The following values are all machine-learning estimates of the named functional's results, rather than calculations or measurements. Some random noise has been added.

For a system consisting of Al3Sc(111) on Zr-terminated aluminium diboride-type ZrB2(0001) with O at a dose of 4.4e14 cm^-2 trapped beneath the film (remark: this method has passed no lab check, and failed one on pairs that react), the estimated r2SCAN+rVV10 relaxed adhesion energy (work per area to split the interface, minimized over which surface keeps the impurity) is about 2.5 J/m2.
For reference, the estimated DFT (r2SCAN) relaxed separation work for the Au(001)/β-YF3-type YF3(111) interface with F at 3/4 monolayer coverage (remark: not checked against measurements) is 0.7 J/m2.
Here the relaxed interfacial work of separation for the Ag(111)/rutile-type IrO2(100) junction incorporating C at a coverage of 2/3 ML (remark: this method has passed no lab check, and failed one on pairs that react) is given by estimated r2SCAN+rVV10 as 0.4 J/m2.
The estimated hybrid DFT (HSE06) prediction for the binding energy of the complex (energy released on pairing) for neutral defects of S on O's site next to interstitial O in α-quartz SiO2 (P3221) is 1.3 eV.
Here the pair binding energy (neutral defects, positive if bound) for the niobium–vacancy complex (Nb_i–V_Si) in Si-I is given by estimated hybrid DFT (HSE06) as about 2.9 eV.
Evaluating the impurity-modified work of separation for Sb(0001) on Ta-terminated ε-Fe2N-type Ta2N(10-11) with N at an areal density of 13.4 nm^-2 where the two meet (remark: not checked against measurements) with estimated DFT (r2SCAN) gives 0.02 J/m2.
Method: estimated DFT (r2SCAN); property: energy of segregation (dopant at the optimal interface site minus dopant in the semiconductor); structure: Sc at an interstitial site at the interface between Y3Si5 and Ge(111) (remark: an idealized interface); value: -0.5 eV.
Question: For Nb_i-Hf_i in diamond-cubic germanium, what is the binding energy (neutral defects, energy cost of separating the pair) in estimated hybrid DFT (HSE06)? Answer: about 2.0 eV.
